ML-r²SCAN predicts that Co15Ga12Al3Mn2Ca6 (P4/nmm, #129) (remark: probably metallic, and in good metals electrons carry most of the heat) has a lower limit of lattice thermal conductivity of 1.0 W/m-K. ML-r²SCAN gives Sc2Si2InLa3 (Cm) (remark: probably metallic, and in good metals electrons carry most of the heat) a lower limit of lattice thermal conductivity of 0.59 W/m-K. ML-r2SCAN+U gives Mn2Se3O8 (Cmcm, #63) a lower limit of lattice thermal conductivity of 0.80 W/m-K. ML-r²SCAN gives the platinum scandium telluride PtSc5Te10 (C2/m, #12) (remark: probably metallic, and in good metals electrons carry most of the heat) a lower limit of lattice thermal conductivity of 0.37 W/m-K. ML-r²SCAN predicts that the strontium cobalt phosphide Sr3Co4P2 (C2/m, #12) (remark: probably metallic, and in good metals electrons carry most of the heat) has a lower limit of lattice thermal conductivity of 0.73 W/m-K. ML-r²SCAN gives TiIr3 (Pm-3m) (remark: probably metallic, and in good metals electrons carry most of the heat) a lower limit of lattice thermal conductivity of 1.1 W/m-K. ML-r²SCAN gives intermetallic Ba2IrPdRh4 (Amm2, #38) (remark: probably metallic, and in good metals electrons carry most of the heat) a lower limit of lattice thermal conductivity of 0.57 W/m-K. ML-r²SCAN gives intermetallic Mn5Ga2Ni (I4/mmm, #139) (remark: probably metallic, and in good metals electrons carry most of the heat) a lower limit of lattice thermal conductivity of 1.1 W/m-K. ML-r²SCAN predicts that Mg3Ru2BSn3 (P-62m, #189) (remark: probably metallic, and in good metals electrons carry most of the heat) has a lower limit of lattice thermal conductivity of 0.9 W/m-K. ML-r²SCAN predicts that intermetallic Ti6Nb5Pd (Immm, #71) (remark: probably metallic, and in good metals electrons carry most of the heat) has a lower limit of lattice thermal conductivity of 0.72 W/m-K. ML-r²SCAN gives intermetallic PtCu2Au (P4/mmm, #123) (remark: probably metallic, and in good metals electrons carry most of the heat) a lower limit of lattice thermal conductivity of 0.76 W/m-K. ML-r²SCAN gives Co3Ga2Mg5B12Cl8 (Pmm2, #25) (remark: probably metallic, and in good metals electrons carry most of the heat) a lower limit of lattice thermal conductivity of 1.1 W/m-K.